# Neural-network predictions for possibly hypothetical materials

| Formula | Symmetry | Functional | Long-wavelength limit of the optical refractive index n$_{∞}$ |
|---|---|---|---|
| (Sn$_{6}$H$_{10}$O$_{4}$Ti$_{2}$)Cl$_{2}$ | #2 | ML-r²SCAN+rVV10 shifted to the HSE06 gap | 2.4 |
| Ba2ScTaO6 | Fm-3m | ML-r²SCAN+rVV10 shifted to the HSE06 gap | 2.1 |
| monoclinic MnC2O2 | P2_1/m | ML-r²SCAN+rVV10 shifted to the HSE06 gap | 1.9 |
| Mg2ScNbTe2O10 | R3m | ML-r²SCAN shifted to the HSE06 gap | 2.1 |